Learned estimates of DFT results for possibly hypothetical materials.

Calculations on Sc₃NbPd₁₂ intermetallic (Im3̄m) with ML-DFT-r2SCAN yield a Q_LSP (−ε′/ε″) at 633 nm of 0.00.
Calculations on the silver bismuth palladium selenide Ag₂Bi₁₇PdSe₇ (I4̄m2) with ML-DFT-r2SCAN yield a Q_LSP (−ε′/ε″) at 633 nm of 0.06.